Estimated by a model fitted to DFT

Task: estimate the estimated r2SCAN+rVV10 result for hexagonal NbN(10-10) on antiferroelectric PbZrO3(001) (remark: this method failed a lab check: work of separation).
Answer: ideal work of separation 1.85 J/m²

Q: What does estimated r2SCAN+rVV10 give for B2 TbZn(100) on cubic Cu3Au(100)?
A: The ideal work of separation is 3.16 J/m².

Task: estimate the estimated r2SCAN+rVV10 result for cubic LaCd(100) on cubic LaSe(100).
Answer: ideal work of separation 1.13 J/m²

Task: estimate the estimated r2SCAN+rVV10 result for A15 W(110) on D0a Cu3Al(001).
Answer: ideal work of separation 4.02 J/m²

Task: estimate the estimated r2SCAN+rVV10 result for rhombohedral CdCN2(01-12) on tetragonal ZnP2(001).
Answer: ideal work of separation 0.67 J/m²

Task: estimate the estimated r2SCAN+rVV10 result for hexagonal YSi2(10-10) on cubic HoTl(110).
Answer: ideal work of separation 1.86 J/m²

Q: What does estimated r2SCAN+rVV10 give for TaN(11-20) (P-62m) on CuAu-I-type MnPt(101)?
A: The ideal work of separation is 2.57 J/m².

Q: What does estimated r2SCAN+rVV10 give for tetragonal Pb2ZrTiO6(110) [perovskite (100)] on orthorhombic perovskite BaTiO3(100)?
A: The ideal work of separation is 2.46 J/m².

Task: estimate the estimated r2SCAN+rVV10 result for orthorhombic ZnSiN2(100) on orthorhombic Ca2Ge(011).
Answer: ideal work of separation 1.93 J/m²

Task: estimate the estimated r2SCAN+rVV10 result for cubic LaPd3(110) on tetragonal InGaP2(112) [zincblende (110)] (remark: this method failed a lab check: work of separation).
Answer: ideal work of separation 2.37 J/m²

Task: estimate the estimated r2SCAN+rVV10 result for cubic CoSi(100) on rhombohedral Ti5Al2C3(0001).
Answer: ideal work of separation 4.52 J/m²

Q: What does estimated r2SCAN+rVV10 give for hexagonal Ru(10-10) on tetragonal Co2B(110)?
A: The ideal work of separation is 4.98 J/m².